the Al0.75Ga0.25As0.75Sb0.25/ZnSe0.5Te0.5 heterojunction on a (001) Si0.5Ge0.5 substrate was studied in ML-HSE06 + spin-orbit coupling (remark: this method failed a lab check), where its VBM of the first layer relative to the second layer equals 0.32 eV.
Si0.125Ge0.875/In0.125Ga0.875As0.25P0.75 on GaP(001) was studied in ML-HSE06 + spin-orbit coupling (remark: this method failed a lab check), where its VBM of the first layer relative to the second layer equals 0.88 eV.
the In0.1875Al0.8125As0.3125Sb0.6875/In0.125Ga0.875Sb heterojunction on a (110) InP substrate was studied in ML-HSE06 + spin-orbit coupling (remark: this method failed a lab check), where its VBM of the first layer relative to the second layer equals -0.61 eV.
Within ML-HSE06 + spin-orbit coupling, the In0.6875Al0.3125As/GaAs0.3125Sb0.6875 heterojunction on a (001) InP substrate (remark: this method failed a lab check) is found to have a VBM of the first layer relative to the second layer of -0.69 eV.
Within ML-HSE06 + spin-orbit coupling, the In0.0625Ga0.9375As0.8125Sb0.1875/Zn0.3125Cd0.1875Mg0.5S0.4375Se0.5625 heterojunction on a (110) InP substrate (remark: this method failed a lab check) is found to have a VBM of the first layer relative to the second layer of 1.76 eV.
the GaAs0.25P0.75/In0.625Ga0.375As heterojunction on a (001) GaP substrate was studied in ML-HSE06 + spin-orbit coupling (remark: this method failed a lab check), where its VBM of the first layer relative to the second layer equals -0.73 eV.
In0.5625Ga0.4375As0.0625Sb0.9375/GaSb on In0.125Al0.875Sb(001) was studied in ML-HSE06 + spin-orbit coupling (remark: this method failed a lab check), where its VBM of the first layer relative to the second layer equals 0.01 eV.
Within ML-HSE06 + spin-orbit coupling, the Zn0.5625Cd0.4375Se/In0.375Al0.625As0.4375Sb0.5625 heterojunction on a (110) AlAs0.6875Sb0.3125 substrate (remark: this method failed a lab check) is found to have a VBM of the first layer relative to the second layer of -1.37 eV.
In0.1875Al0.8125As/Al0.9375Ga0.0625As0.0625P0.9375 on AlP(001) was studied in ML-HSE06 + spin-orbit coupling (remark: this method failed a lab check), where its VBM of the first layer relative to the second layer equals 0.82 eV.
Al0.5Ga0.5As0.625Sb0.375/In0.4375Ga0.5625As on GaAs(110) was studied in ML-HSE06 + spin-orbit coupling (remark: this method failed a lab check), where its VBM of the first layer relative to the second layer equals 0.14 eV.
Within ML-HSE06 + spin-orbit coupling, the Hg0.5625Zn0.375Mg0.0625S0.625Se0.125Te0.25/Cd0.0625Mg0.9375Se heterojunction on a (110) Cd0.0625Mg0.9375Se substrate (remark: this method failed a lab check) is found to have a VBM of the first layer relative to the second layer of 1.11 eV.
the Al0.9375Ga0.0625As/GaAs0.1875P0.8125 heterojunction on a (001) In0.125Ga0.875P substrate was studied in ML-HSE06 + spin-orbit coupling (remark: this method failed a lab check), where its VBM of the first layer relative to the second layer equals -0.02 eV.